| compound | space group | case | functional | remark | result |
|---|---|---|---|---|---|
| Pd5B2 on AlN(000-1) | - | - | ML-DFT-r2SCAN | - | interfacial energy 1.86 J m⁻² |
| ScZrP | I4/mmm | - | ML-r2SCAN+rVV10 | - | B0 116 GPa |
| Zr3Nb24Al6NiRu2 | P4/mmm | - | ML-DFT-r2SCAN | - | estimated bandgap 0.00 eV |
| SnTiO4 | Cmmm | Ti/Sn site exchange, charge: 0 | ML-DFT-r2SCAN | - | defect formation energy E_form of a closely spaced antisite pair -0.15 eV |
| Pd(111) on a TaN-terminated TaN(10−11) (tungsten carbide structure) substrate | - | - | ML-r2SCAN+rVV10 | this method failed a lab check | interfacial work of separation 3.79 J m⁻² |
| W(110) on a ReB2(10−10) (rhenium diboride structure) substrate | - | - | ML-r2SCAN+rVV10 | this method failed a lab check | interfacial work of separation 5.77 J m⁻² |
| SrYTlTiO6 | R3 | - | ML-DFT-r2SCAN | - | clamped-ion permittivity ε∞ computed with the r2SCAN functional 5.03 |
| PdGa5 on ZnTe(110) | - | - | ML-r2SCAN with HSE06 band edges | this method failed a lab check | n-type Schottky barrier 1.13 eV |
| Fe2MgS3 | P63/mmc | - | ML-DFT-r2SCAN | - | estimated bandgap 0.26 eV |
| NbPtAl2 | Fm-3m | - | ML-DFT-r2SCAN | - | estimated bandgap 0.00 eV |
| MgMnSe2 | P3m1 | - | ML-r2SCAN and PBEsol+U | - | electronic contribution to the dielectric constant 5.28 |
| ZrCoGa2 (110) | I4mm | - | ML-DFT-r2SCAN | - | specific surface energy 1.74 J m⁻² |